Estimates, from a fitted model

Columns: ML-estimated band gap energy [eV]; ML-estimated mean atomic volume [Å³ per atom]; ML-estimated thermal conductivity [W/(m K)]
Lu0.18Nd0.82VO4 is 3.57, 14.16, 6.3
K0.6Cs1.4TiBr2Cl4 is 1.96, 31.0, 0.485
Er0.9Dy0.1FeO3 is 2.07, 11.28, 3.94
Na3La3Zn2O8 is 4.26, 14.44, 1.99
rhombohedral Rb0.9Cu0.1TbSe2 (R-3m) is 2.18, 29.9, 1.05
CuIn0.86Ga0.14S2 is 1.56, 20.8, 3.83
IrSb1.6Ge0.4 is 0.49, 20.9, 6.5
Rb2Sn3(AsS5)2 is 2.27, 26.9, 0.80
CsHoBeF6 is 10.04, 15.98, 1.49
cubic Zn0.87Fe0.13Te (F-43m) is 1.84, 27.8, 3.47
InHg4As5.05Cl0.95 is 0.84, 25.9, 0.74
Ba2ScSb0.75Nb0.25O6 is 3.84, 13.85, 4.35
TaAg3S4 is 2.61, 25.0, 0.99
Be2InCuSe4 is 2.08, 20.5, 4.20
PtO1.85F0.15 is 1.54, 11.35, 14.4
orthorhombic CsPbBr2.31Cl0.69 (Pnma) is 2.48, 37.7, 0.265
EuGe6O8 is 2.32, 15.62, 2.59
Sr3Ga3C0.05N4.95 is 2.38, 15.47, 3.53
V2PdSe2S4 is 0.65, 18.71, 5.4
CaMn2P2H2O9 is 5.44, 10.92, 1.94
Cd4Sb2Cl3 is 1.91, 27.5, 0.90
K4Ta3SbTeO15 is 3.67, 14.68, 1.38
KSm0.96Sc0.04GeSe4 is 2.13, 28.8, 0.90
CuSbPbS0.53Se2.47 is 0.90, 25.0, 0.496
AlBr3F6 is 3.13, 18.17, 1.54
Cs2SnI5.71Br0.29 is 1.27, 44.1, 0.380
Ba0.58Cd0.42Te is 1.99, 36.1, 0.69
Fe0.07Cu0.93O is 1.49, 10.60, 4.48
RbPbF3 is 4.65, 20.8, 1.00
CuGa0.4Cr0.6O2 is 2.94, 11.00, 3.94
NaVP2S6 is 1.59, 21.7, 1.86
K3YO3 is 3.95, 20.0, 2.15